Q: What does ML-HSE06 hybrid DFT give for Fr3Al2InS6O24 (space group P-3m1, trigonal)?
A: The clamped-ion dielectric permittivity ε(∞) is 2.4.

Task: estimate the ML-PBEsol with spin–orbit coupling result for the cobalt boride CoB (space group Cmcm, orthorhombic).
Answer: room-temperature resistivity 12 μΩ cm